Surrogate-model predictions

Ta2O5 (100) (C2/c) on RhF3 (01-12) (R-3c) by ML-r2SCAN+rVV10 → work of separation 1.41 J m-2
LaMg3 (110) (Fm-3m) on W2B (101) (I4/mcm) by ML-r2SCAN+rVV10 → work of separation 3.02 J m-2
Re (0001)/zircon-type ScPO4 (100) interface by ML-r2SCAN+rVV10 (remark: this method failed a lab check: a work of adhesion's change between two substrates) → work of separation 0.81 J m-2
Au (110) (Fm-3m) on Sr2TiO4 (110) (I4/mmm) by ML-r2SCAN+rVV10 (remark: this method failed a lab check: work of separation) → work of separation 0.82 J m-2
NdHg (100) (Pm-3m) on LaZn (111) (Pm-3m) by ML-r2SCAN+rVV10 → work of separation 2.12 J m-2
SrCaGe (001) (Pnma) on Ba2SnO4 (001) (I4/mmm) by ML-r2SCAN+rVV10 → work of separation 0.79 J m-2
HfB12 (111) (Fm-3m) on Pd7Se2 (100) (P21/c) by ML-r2SCAN+rVV10 → work of separation 3.55 J m-2
P6/mmm LaCu2(10-11) on Pnnm RuSb2(010) by ML-r2SCAN+rVV10 (remark: this method failed a lab check: work of separation) → work of separation 1.88 J m-2
RuTe2 (110) (Pa-3) on ZnF2 (110) (P42/mnm) by ML-r2SCAN+rVV10 → work of separation 0.56 J m-2
Ba2ZnAs2 (010) (Ibam) on Y2GeO5 (10-1) (C2/c) by ML-r2SCAN+rVV10 → work of separation 1.12 J m-2
Fm-3m HfC(100) on Pnma BaBr2(100) by ML-r2SCAN+rVV10 (remark: this method failed a lab check: work of separation) → work of separation 0.42 J m-2
Au (111)/BaO-terminated cubic perovskite-type BaSnO3 (001) interface by ML-r2SCAN+rVV10 (remark: this method failed a lab check: a work of adhesion's change between two substrates) → work of separation 0.58 J m-2
LaZn5 (11-21) (P6/mmm) on Pr2O2Te (101) (I4/mmm) by ML-r2SCAN+rVV10 (remark: this method failed a lab check: work of separation) → work of separation 1.12 J m-2
HfSe2 (0001) (P-3m1) on Cs2GeF6 (111) (Fm-3m) by ML-r2SCAN+rVV10 → work of separation 0.18 J m-2
Pm-3n W(110) on Pnma BaI2(101) by ML-r2SCAN+rVV10 (remark: this method failed a lab check: work of separation) → work of separation 1.07 J m-2
KErS2 (0001) (R-3m) on CsICl2 (10-11) (R-3m) by ML-r2SCAN+rVV10 → work of separation 0.48 J m-2
Ir (111)/Zr-terminated 211 MAX-type Zr2SnC (0001) interface by ML-r2SCAN+rVV10 (remark: this method has passed no lab check, and failed one on pairs that react) → work of separation 5.63 J m-2
W (110) (Im-3m) on SnSe (100) (Pnma) by ML-r2SCAN+rVV10 (remark: this method failed a lab check: work of separation) → work of separation 2.07 J m-2
FePt (001) (P4/mmm) on ThN (111) (Fm-3m) by ML-r2SCAN+rVV10 → work of separation 4.36 J m-2
MnPd (001) (P4/mmm) on PtP2 (100) (Pa-3) by ML-r2SCAN+rVV10 (remark: this method failed a lab check: work of separation) → work of separation 3.13 J m-2
Im-3m V(100) on Pm-3m TbZn(100) by ML-r2SCAN+rVV10 → work of separation 3.29 J m-2
LaGaO3 (100) (Pnma) on DyNiSb (110) (F-43m) by ML-r2SCAN+rVV10 → work of separation 1.46 J m-2
Pnma Ir2Si(001) on Fm-3m ThN(100) by ML-r2SCAN+rVV10 → work of separation 3.13 J m-2
P-3m1 TiTe2(0001) on Pnma CaSc2O4(001) by ML-r2SCAN+rVV10 (remark: this method failed a lab check: work of separation) → work of separation 0.44 J m-2